ML estimates for materials that may not exist (not first-principles results).

Task: estimate the ML-HSE06 with spin–orbit coupling result for the junction between Al0.9375In0.0625N and Ga0.3125Al0.6875N, pseudomorphic on GaN(0001) (remark: this method failed a lab check).
Answer: electron barrier from the first layer into the second -0.2 eV

Task: estimate the ML-HSE06 with spin–orbit coupling result for the junction between Ge0.40625Si0.59375 and Si, pseudomorphic on Ge(110) (remark: this method failed a lab check).
Answer: electron barrier from the first layer into the second -0.2 eV

Q: What does ML-HSE06 with spin–orbit coupling give for the junction between In0.1875Al0.75Ga0.0625As and In0.25Ga0.75As0.25P0.75, pseudomorphic on GaAs(001) (remark: this method failed a lab check)?
A: The electron barrier from the first layer into the second is 0.0 eV.

Task: estimate the ML-HSE06 with spin–orbit coupling result for the junction between ZnTe0.0625Se0.9375 and InP, pseudomorphic on InP(001) (remark: this method failed a lab check).
Answer: electron barrier from the first layer into the second -0.3 eV

Q: What does ML-HSE06 with spin–orbit coupling give for the junction between GaSb0.25As0.75 and Ga0.3125Al0.6875As, pseudomorphic on In0.375Ga0.625As(001) (remark: this method failed a lab check)?
A: The electron barrier from the first layer into the second is 0.4 eV.

Q: What does ML-HSE06 with spin–orbit coupling give for the junction between Zn0.5Mg0.5S0.5Se0.5 and Ga0.1875Al0.8125As, pseudomorphic on Si0.25Ge0.75(110) (remark: this method failed a lab check)?
A: The electron barrier from the first layer into the second is 0.1 eV.

Q: What does ML-HSE06 with spin–orbit coupling give for Si0.96875Sn0.03125/InAs0.3125P0.6875 on InP(110) (remark: this method failed a lab check)?
A: The electron barrier from the first layer into the second is 0.2 eV.

Q: What does ML-HSE06 with spin–orbit coupling give for the junction between GaSb0.875As0.125 and AlP0.9375As0.0625, pseudomorphic on GaAs(001) (remark: this method failed a lab check)?
A: The electron barrier from the first layer into the second is -0.4 eV.

Q: What does ML-HSE06 with spin–orbit coupling give for the junction between In0.5625Al0.4375As0.4375P0.5625 and Zn0.5Hg0.5Se, pseudomorphic on InAs0.875P0.125(001) (remark: this method failed a lab check)?
A: The electron barrier from the first layer into the second is -0.9 eV.

Task: estimate the ML-HSE06 with spin–orbit coupling result for the junction between Mg0.5Hg0.5Se and Mg0.125Zn0.875Te, pseudomorphic on AlP0.125Sb0.875(001) (remark: this method failed a lab check).
Answer: electron barrier from the first layer into the second 1.4 eV

Q: What does ML-HSE06 with spin–orbit coupling give for the junction between Al0.625In0.375Sb and CdTe, pseudomorphic on InAs(001) (remark: this method failed a lab check)?
A: The electron barrier from the first layer into the second is -0.4 eV.

Q: What does ML-HSE06 with spin–orbit coupling give for the junction between AlSb and In0.6875Ga0.3125As0.625Sb0.375, pseudomorphic on GaSb(001) (remark: this method failed a lab check)?
A: The electron barrier from the first layer into the second is -1.2 eV.

Task: estimate the ML-HSE06 with spin–orbit coupling result for the junction between Ga0.8125In0.1875P and Cd0.4375Mg0.5625S0.4375Se0.5625, pseudomorphic on InP(001) (remark: this method failed a lab check).
Answer: electron barrier from the first layer into the second 0.0 eV

Task: estimate the ML-HSE06 with spin–orbit coupling result for the junction between In0.5Ga0.5As0.5625Sb0.4375 and Ga0.9375Al0.0625As, pseudomorphic on In0.875Ga0.125As(001) (remark: this method failed a lab check).
Answer: electron barrier from the first layer into the second -0.1 eV

Task: estimate the ML-HSE06 with spin–orbit coupling result for the junction between Zn0.375Cd0.625S0.0625Se0.9375 and Zn0.8125Mg0.1875Se0.8125Te0.1875, pseudomorphic on InP(001) (remark: this method failed a lab check).
Answer: electron barrier from the first layer into the second 0.6 eV

Task: estimate the ML-HSE06 with spin–orbit coupling result for the junction between In0.5625Al0.4375As0.0625P0.9375 and AlP0.4375As0.5625, pseudomorphic on Si(001) (remark: this method failed a lab check).
Answer: electron barrier from the first layer into the second -0.1 eV